These calculated values have been blurred a little, so none is exact

cubic diamond (C), single O atom replacing C adjacent to the Sn_C substitutional defect by approximate HSE06 -> transition level above valence band (+2/+1) 0.08 eV
low quartz (SiO2), Zr on Si's site next to interstitial Li by approximate HSE06 -> binding energy of the 0 complex 1.17 eV
alpha-Al2O3 (R-3c), Y_Al substitution beside a Mg atom occupying an Al site by approximate HSE06 -> binding energy (positive if they attract) (Mg_Al(0) + Y_Al(0) → Mg_Al–Y_Al(0)) 0 eV
4H-SiC, F atom occupying a C lattice site next to a vanadium atom occupying a Si lattice site by approximate HSE06 -> (0/-1) acceptor level above the valence band 2.2 eV
wurtzite AlN (P63mc), complex of Hf replacing an Al atom and Y replacing an Al atom by approximate HSE06 -> (+1/0) level measured from the valence band maximum 4.4 eV
GeO2 (P42/mnm), +1 state of the N_O-V_O pair, rutile by approximate r2SCAN -> migration barrier (in all three dimensions) 2.98 eV
zinc-blende CdTe (F-43m), Na on Cd's site next to P on Te's site by approximate HSE06 (remark: the host may rearrange around Na_Cd–P_Te(0); a lower state of Na_Cd–P_Te(0) may be missing; the host may rearrange around P_Te(+1)) -> fixed-charge binding energy (q = 0) 0.77 eV
BN, B-site Al with an adjacent B vacancy [-3], zinc-blende by approximate r2SCAN -> long-range migration barrier (in all three dimensions) 3.44 eV
InGaZnO4 (P2/m), H interstitial adjacent to Li at a site normally held by Zn, an ordered alloy by approximate HSE06 -> binding energy with the Fermi level at mid-gap 1.03 eV
monoclinic HfO2 (P21/c), La on Hf's site next to Sn on Hf's site by approximate HSE06 (remark: the host may rearrange around La_Hf(+2)) -> association energy for La_Hf(+2) + Sn_Hf(0) → La_Hf–Sn_Hf(+2) 0.59 eV
wurtzite GaN, C on N's site next to Li on Ga's site by approximate HSE06 (remark: C_N–Li_Ga can rearrange into a lower defect) -> +1/-2 charge-state transition energy above the VBM 1.47 eV
rock-salt MgO, complex of a single F atom replacing O and the B_Mg substitutional defect at nearest-neighbour separation by approximate HSE06 (remark: B_Mg–F_O can rearrange into a lower defect) -> fixed-charge binding energy (q = +1) 1.05 eV
zinc-blende SiGe (F-43m), As_Si-B_Si pair, an ordered alloy by approximate HSE06 (remark: As_Si–B_Si(0) can rearrange into a lower defect; B_Si(-1) can rearrange into a lower defect) -> binding energy (Fermi level at the conduction band's bottom) 0.62 eV
cubic Sc2O3 (Ia-3), F_O substitutional defect in the first coordination shell of the Si_Sc substitutional defect by approximate HSE06 -> energy of the 0/-2 transition above the valence band top 5.17 eV
beta-Ga2O3 (C2/m), substitutional fluorine on the oxygen sublattice paired with magnesium replacing a gallium atom by approximate HSE06 -> +1/0 charge-state transition energy above the VBM 0.57 eV
monoclinic ZrO2, Y occupying one Zr site next to the O vacancy by approximate HSE06 -> neutral-state association energy 3.62 eV
bixbyite In2O3, Ga_In-Mo_In pair by approximate HSE06 -> +2/+1 level, VBM-referenced 2.31 eV
tetragonal SrTiO3, Mg at a Ti site by approximate HSE06 (remark: sensitive to the host's soft mode; the perfect host can distort, which the reference lacks; the host may rearrange around Mg_Ti(0)) -> E_C − ε(0/-2) 2.86 eV
hexagonal La2O3 (P-3m1), 1NN complex of a single Si atom replacing La with Sr on the La sublattice by approximate HSE06 -> transition level for +1/0 relative to the VBM 1.15 eV
HfZrO4 (Pc), one F atom in place of a host O atom in the first coordination shell of one Al atom in place of a host Zr atom, an ordered alloy by approximate HSE06 -> charge transition level (+1/0) below the conduction band minimum 4.44 eV
LaAlO3, interstitial Sb atom with charge +3, rhombohedral by approximate r2SCAN -> migration enthalpy (in all three dimensions) 1.96 eV
zinc-blende InP, nearest-neighbor pair of a missing phosphorus atom and magnesium on the indium site by approximate HSE06 (remark: at or just beyond a band edge in HSE06) -> thermodynamic charge transition level (0/-1) from the valence band 1.17 eV
ZnO, Ta_int with charge +3, wurtzite by approximate HSE06 (remark: In r2SCAN a form with the displaced host atom further from the guest, or the host further rearranged, lies up to 0.6 eV below the lowest compact form; In r2SCAN, at the highest saddle, a mostly filled level lies 0.18 eV above the host's conduction edge, so with that method's gap the defect may not hold this charge there) -> migration barrier (within the (0 0 1) plane) 2.08 eV
GaSb, Zr_int, q = +2, zinc-blende, unpaired electrons: 2 by approximate r2SCAN (remark: If the spin changes on the way, to 0 unpaired electrons, the barrier in r2SCAN could be as low as 1.59 eV) -> kinetic barrier to long-range diffusion (in all three dimensions) 1.52 eV
garnet Y3Al5O12, +3 state of Cl on the O site paired with a O vacancy by approximate r2SCAN -> migration enthalpy (in all three dimensions) 2.61 eV
2H-MoS2 (P63/mmc), substitutional Ti on the Mo site adjacent to a single H interstitial by approximate HSE06 -> association energy for Ti_Mo(-2) + H_i(+1) → Ti_Mo–H_i(-1) 1.06 eV
Si2N2O, interstitial Cr atom in the +2 charge state, orthorhombic, unpaired electrons: 4 by approximate r2SCAN -> hopping barrier for long-range diffusion (along [0 0 1]) 0.21 eV
SnO, mobile interstitial Si [0], tetragonal by approximate HSE06 (remark: In r2SCAN a form with the displaced host atom further from the guest, or the host further rearranged, lies up to 0.2 eV below the lowest compact form; In r2SCAN, at the lowest form, the triplet lies only +0.07 eV from the closed shell before it relaxes, and no path was calculated in it) -> energy barrier for diffusion (excluding formation) (within the (0 0 1) plane) 1.91 eV
diamond cubic Si (Fd-3m), N_Si substitutional defect as a nearest neighbour of an interstitial F atom by approximate HSE06 -> binding energy when E_F lies at the conduction band's bottom 1.57 eV
wurtzite BeO (P63mc), F_O-F_O complex by approximate HSE06 -> reaction energy gain for F_O(-1) + F_O(+1) → F_O–F_O(0) 1.59 eV
TiO2, Sr_Ti with a neighbouring V_Ti, q = -6, anatase by approximate HSE06 (remark: The guest and the vacancy have formal charges of one sign, so they may repel, and be kept together only by the definition) -> activation energy for migration (along [1 0 0]) 2.71 eV
hafnon (HfSiO4), nearest-neighbor pair of substitutional Ti on the Hf sublattice and P replacing a Si atom by approximate HSE06 -> fixed-charge binding energy (q = -2) 0.02 eV